Estimates, from a fitted model

For each compound: ML-estimated band gap [eV]; ML-estimated formation enthalpy [eV atom⁻¹]
Zr3(B25C4)2 = 1.41 -0.20
Fm-3m Cd0.1Pb0.9S0.2Se0.35Te0.45 = 0.44 -0.44
cubic Na₁.₄₂Ag₀.₅₈MoO₄ (Fd3̄m, No. 227) = 3.45 -1.9
K₀.₈Fe₁.₆O₁.₇₄Se₀.₂₆ = 1.39 -1.5
Cu₀.₇₁₃₆Co₀.₁₇₈₄Ga₅.₅₀₃Se₇.₆₀₅ = 1.84 -0.73
Cs₂Li₄Ge₂Hg₃S₁₀ = 2.69 -0.9
Sm₃O₄ = 4.67 -3.8
Ag₀.₉Rb₀.₁GaSe₂ = 1.79 -0.56
GdRe3O12 = 3.86 -2.1
Sr₁.₉₄Ba₀.₀₆ZnO₂Cl₂ = 3.67 -2.7
Ge₀.₀₈Si₀.₉₂O₂ = 7.89 -3.0
orthorhombic K₀.₆Li₀.₄Si₂N₃ (Cmc2₁, No. 36) = 5.74 -1.3
beryllium selenate = 5.57 -1.5
cubic Ca₀.₁Mg₁.₉Ge (Fm3̄m, No. 225) = 0.66 -0.38
Ge₀.₁Ba₀.₉S = 3.07 -2.2
Ag₀.₉Cu₀.₁SbSe₂ = 0.95 -0.21
MoSO = 1.76 -1.4
BaSr₅Fe₃As₂O₁₄ = 2.19 -2.5
YO₀.₈₄S₀.₅₆H₀.₂ = 3.90 -3.2
Bi₃WO₇ = 2.76 -1.6
Ba₂YGa₀.₉₅Te₅In₀.₀₅ = 1.11 -1.5
Rb3ScCl3.6Br2.4 = 4.65 -2.2
tetragonal Ba₆Ti₅O₁₆ (I4/mmm, No. 139) = 3.28 -3.4
AgEuAsS₃ = 1.86 -0.9